A fitted model's guesses (not simulated directly)

[ML-r2SCAN+rVV10 shifted to the HSE06 gap] K18Ca2SnBr24 (P-6, No. 174): birefringence (λ = 589 nm) = 0.0054
[ML-r2SCAN + spin-orbit coupling] K2RbScF6 (Fm-3m, No. 225): r2SCAN-calculated gap including spin-orbit effects = 7.24 eV
[ML-DFT (r2SCAN)] CaIrGa5 (P4/mmm): visible transmittance T_vis at a film thickness of 10 nm = 20.5 %
[ML-DFT (r2SCAN)] TiV2Fe (Immm, No. 71): energy change from FM to the most stable non-FM ordering = -5 meV per magnetic atom
[ML-DFT (r2SCAN)] CaIrGe2 (Cmcm, No. 63): largest principal plasma frequency = 5.47 eV
[ML-DFT (r2SCAN)] Y3Zn6Ir3Au8 (Pnma, No. 62): product of bulk resistivity and mean free path (ρ_0λ) along the optimal axis = 16.0 ×10⁻¹⁶ Ω m²
[ML-DFT (r2SCAN)] NbIr6Al5 (Immm, No. 71): total density of states (TDOS) at E_F = 0.245 per eV per atom
[ML-DFT (r2SCAN)] Zr2Mn17 (P-4, No. 81): hyperbolic bandwidth = 0.000 eV
[ML-DFT (r2SCAN)] SrCu3Co (C2/m, No. 12): largest principal plasma frequency = 3.52 eV
[ML-r2SCAN+rVV10] La10Ni11BiP14 (P-1): calculated density = 6.68 g/cm^3
[ML-r2SCAN shifted to the HSE06 gap] PbZnO2 (R-3m, No. 166): ordinary refractive index at 589 nm = 2.65
[ML-DFT (r2SCAN)] EuRu2O6 (P-31m, No. 162): first-moment Debye temperature = 671 K